# Values estimated by a neural network for known or invented materials (not first-principles results)

Bi2TiO5 (space group Cm, monoclinic) was studied in ML-r²SCAN, where its αV/3 at room temperature equals 7.8 ppm/°C.

CaInBr3 (space group Cmcm, orthorhombic) was studied in ML-r2SCAN+rVV10, quasi-harmonic to first order, where its r²SCAN orientation-averaged coefficient of linear thermal expansion at room temperature equals 28.5 ppm/°C.